Surrogate-model predictions

Within ML-r2SCAN, vacancy-mediated Hf diffusion in SiC (space group F-43m) (3C, on C's site, paired with a vacancy of C, charge +2) is found to have a rate-limiting migration barrier of 5.97 eV.